ML-r2SCAN+rVV10 gives cubic ScB12(110) deposited on orthorhombic ZnGeN2(010) (remark: this method failed a lab check) a work of separation W_sep of 2.94 J m-2.

ML-DFT (r2SCAN) gives As3 Be1 O10 Tl1 Zn1 (space group Pbcm, no. 57) a predicted VBM–CBM gap of 3.82 eV.

ML-DFT (r2SCAN) gives Al2 Ga2 Sr1 (space group I4/mmm, no. 139) an incompressibility of 60 GPa.

ML-r2SCAN+rVV10 with HSE06 band edges gives Fm-3m BaO(100) on Fd-3m Ca2Nb2O7(110) a valence band offset ΔE_v (positive if lower in the substrate) of 0.36 eV.

ML-DD-RSH-CAM predicts that O_{i} in Mg1 O4 W1 (space group Cmcm, no. 63) (remark: further charges may be stable) has a (1+/0) thermodynamic transition level above the valence band edge of 2.74 eV.

ML-RPBE predicts that the La1 P1 Rh1 (1 0 0) surface (space group P213, no. 198) has an adsorption energy of atomic nitrogen at the GGA-RPBE level of -0.31 eV.

ML-DFT (r2SCAN) gives a neutral O vacancy in K10Zr4TiBr4O13 (space group P-1) (O-rich) a formation energy E_f of 6.18 eV.

ML-DFT (r2SCAN) predicts that Ba8 Cu1 O24 W3 Y4 (space group I4/mmm, no. 139) has a conduction-band effective mass of 2.06 m_e.

ML-hybrid DFT (HSE06) gives ZnGaAlS2Se2 (space group P1) a high-frequency relative permittivity of 5.44.

ML-DFT (r2SCAN) predicts that Li2Mg2SiSnPt2 (space group P-3m1) has an incompressibility of 96 GPa.

ML-HSE06 + spin-orbit coupling predicts that the ZnS1−xTex (x = 0.4375)/GaAs1−xSbx (x = 0.75) heterojunction on a (110) GaAs substrate (remark: this method failed a lab check) has a valence band offset ΔE_v (positive if lower in the second layer) of -1.46 eV.

ML-DFT (r2SCAN) gives As3 Ni1 (space group Im-3, no. 204) an incompressibility of 103 GPa.

ML-DFT (r2SCAN) predicts that Au1 Ir2 Sc4 (space group R-3m, no. 166) has an incompressibility of 127 GPa.

ML-hybrid DFT (HSE06) gives Ag2 In1 La1 O4 (space group I-4, no. 82) a predicted VBM–CBM gap of 1.49 eV.

ML-hybrid DFT (HSE06) gives Ag2 Mg1 P2 S6 (space group C2/c, no. 15) a predicted VBM–CBM gap of 3.31 eV.

ML-DFT (r2SCAN) gives O4 P2 Zn1 (space group P3m1, no. 156) (temp. 300 K) a lattice thermal conductivity without isotope scattering of 2.99 W/m-K.